Properties predicted by machine learning for real and hypothetical materials

Ba2Pr3Cu4 (space group Immm, orthorhombic) by ML-r2SCAN+rVV10 (remark: 4f levels left out) => predicted band gap Eg 0.00 eV
HoLu15Si13Pd (space group P4mm, tetragonal) by ML-DFT (r2SCAN) => shear modulus 55 GPa